Machine-learning estimates for real and hypothetical materials

1. BaCa2Sc3 (P4/mmm), neutral Ba vacancy, Ba-rich: ML-r2SCAN formation energy 1.13 eV
2. Mn1 O6 Sc2 Ti1 (R3, no. 146): ML-r2SCAN+U and HSE06 electronic permittivity 4.56
3. Ba2 Cd3 S4 Te1 (I-4m2, no. 119), (1110) surface plane, from the bulk band edges: ML-HSE06 ionization energy 4.90 eV
4. La3Ni8Te9S12 (R3m): ML-PBEsol bulk modulus 60 GPa
5. Ag2 Mg1 S3 Se1 Si1 (Cm, no. 8): ML-DD-r2SCANH with spin-orbit coupling predicted band gap 2.81 eV
6. YZn on SiGe(110): ML-r2SCAN with HSE06 band edges (remark: this method failed a lab check) electron barrier 0.56 eV
7. amorphous Ge0.12Sb0.34Se0.5S0.04: ML-r2SCAN with HSE06's shift (remark: a learned potential made the glass; this method failed a lab check) predicted Tauc gap 1.17 eV
8. Ga1 Sc1 Zn4 (P6/mmm, no. 191): ML-r2SCAN plasma frequency 5.92 eV
9. amorphous Fe56Ni26P18: ML-r2SCAN (remark: a learned potential made the glass) formation energy -0.14 eV/atom
10. AgZnGaTe3 (Cm), Sm on Ag's site: ML-HSE06 (remark: further charges may be stable; 4f levels left out) transition level above valence band (+1/0) 0.84 eV
11. orthorhombic P(010) grown on trigonal CaMg2As2(0001): ML-r2SCAN+rVV10 with HSE06 band edges valence offset (film less substrate) -0.16 eV
12. Hg1 Mg1 S2 (I-42d, no. 122): ML-r2SCAN hole mass 1.26 m_e
13. InSe(0001) [P-6m2] grown on cubic SiC2N4(110): ML-r2SCAN+rVV10 with HSE06 band edges valence offset (film less substrate) 1.86 eV
14. Ag1 La3 Se7 Si1 (P63, no. 173): ML-r2SCAN and r2SCAN+rVV10 static dielectric constant 15.8
15. CaZn3Bi6Mo3O22 (R3m): ML-HSE06 with spin-orbit coupling where it matters, averaged at 300 K, over all directions mean hole mass in HSE06 4.7 mₑ
16. AgYO2 (Pna21), Si on Y's site: ML-DD-RSH-CAM (remark: further charges may be stable) transition level above valence band (+1/0) 3.50 eV
17. KLuBeF6 (P21/m): ML-r2SCAN hole mass 13.8 m_e
18. Cr(110)/β-gallia-type Ga2O3(010) interface: ML-r2SCAN+rVV10 (remark: this method failed a lab check) work of separation 3.08 J/m²
19. Ce1 In2 Na2 S6 (C2/m, no. 12): ML-r2SCAN+rVV10 hole mass 1.61 m_e
20. crystalline Hf3TiC4 on top of SiO2: ML-r2SCAN (remark: a learned potential made the glass) unrelaxed work of separation 1.02 J/m²
21. amorphous Sn0.63In0.23Si0.14O1.885: ML-r2SCAN (remark: a learned potential made the glass) static dielectric constant 13.5
22. calcium ferrite-type strontium scandate, (001) surface plane: ML-r2SCAN surface energy 1.22 J/m2
23. Ba7 N16 Sr5 W4 (P21, no. 4): ML-r2SCAN bulk modulus 62 GPa
24. tetragonal HfSiS(001)/CsCl-type HoHg(100): ML-r2SCAN+rVV10 (remark: this method failed a lab check) work of separation 2.24 J/m²